tetragonal TlPrMo₂O₈ in P4/nnc, #126
functional: ML-r2SCAN+rVV10
remark: 4f levels left out
predicted band gap: 3.7 eV

triclinic ScGe₆B₇As₃N₁₂ in P-1, #2
functional: ML-DFT (r2SCAN)
electronic contribution to the dielectric constant from r2SCAN: 6.2

Ca2GeTe4 in I-42d
functional: ML-r2SCAN+rVV10
formation energy from the elements: -1.0 eV per atom

hexagonal Sc₃Zn in P6₃/mmc, #194, (10-11) surface plane
functional: ML-DFT (r2SCAN)
surface energy σ: 1.4 J/m^2

Pd(110)/1L-ZrNCl contact
functional: ML-r2SCAN+rVV10 with HSE06 band edges
remark: this method failed a lab check
φBn: 0.1 eV

interface of MgSTe (18.75% Te) with MgS (substrate: GaAs(110))
functional: ML-HSE06 + spin-orbit coupling
remark: this method failed a lab check
barrier height for holes going from MgS₀.₈₁₂₅Te₀.₁₈₇₅ to MgS: 1.2 eV

CaAg(010) deposited on rhombohedral InSe(0001)
functional: ML-r2SCAN+rVV10 with HSE06 band edges
remark: this method failed a lab check
φBn: 0.1 eV

orthorhombic B₁₈H₁₀N₂SSb in Pmn2₁, #31
functional: ML-r2SCAN+rVV10
effective mass of electrons: 3 m_0

alpha-LiAlSi₂O₆, Mg_Al, under the most favorable growth conditions for the defect
functional: ML-r2SCAN with HSE06 band edges
remark: further charges may be stable
defect formation energy E^f for a mid-gap Fermi level: -0.6 eV

PdSn/GaN(10-10) contact
functional: ML-r2SCAN with HSE06 band edges
remark: this method failed a lab check
φBn: 1.3 eV

IrGe/AlGaN₂(10-10) contact
functional: ML-DFT (r2SCAN)
interfacial energy γ: 1.8 J/m^2

LaZrScO5 in F-43m
functional: ML-DFT (r2SCAN)
electronic contribution to the dielectric constant from r2SCAN: 4.3

hexagonal ThFe₂ in P6₃/mmc, #194
functional: ML-DFT (r2SCAN)
room-temperature resistivity: 74 μΩ cm

orthorhombic CuNiVO₄ in Amm2, #38
functional: ML-r2SCAN+U
mh: 5 m_0

cubic Y₂CdS₄ in Fd-3m, #227, T/K = 300
functional: ML-r2SCAN+rVV10
isotopically pure lattice thermal conductivity: 6 W/(m·K)

triclinic Ca₁₀(O₂)(TaO₄)₆ in P1, #1
functional: ML-DFT (r2SCAN)
electronic contribution to the dielectric constant from r2SCAN: 4.0

Si₀.₈₈La₀.₁₂O₁.₅₀₉N₀.₂₈₇ glass
functional: ML-DFT (r2SCAN)
remark: a learned potential made the glass
form. energy: -2.7 eV per atom

InAs(110)/P₂O₅(100) interface
functional: ML-r2SCAN+rVV10
remark: this method failed a lab check
work of separation W_sep: 0.2 J/m^2

rhombohedral CaBi₂HfO₆ in R3, #146, Al_Hf, under the most favorable growth conditions for the defect
functional: ML-r2SCAN with HSE06 band edges
remark: further charges may be stable
defect formation energy E^f for a mid-gap Fermi level: 0.3 eV

monolayer GaTe on Pd(111)
functional: ML-r2SCAN+rVV10
work of adhesion W_adh for rigid separation: 1.4 J/m^2

triclinic SiH₁₀Hf₈O₁₂ in P-1, #2
functional: ML-r2SCAN+U+rVV10
shear modulus: 69 GPa

trigonal Gd₁₈Y₆Cr₄Si₃Ge in P3m1, #156
functional: ML-DFT (r2SCAN)
predicted band gap: 0.0 eV

tetragonal Hf₂Mg₃Ta₃Nb₈In in I4/mmm, #139, (001) surface plane
functional: ML-DFT (r2SCAN)
surface energy σ: 0.9 J/m^2

Si₀.₉₃Y₀.₀₇O₁.₆₈₄N₀.₁₈₇ glass
functional: an ML model of a learned potential
ρ_mass: 2.5 g/cm³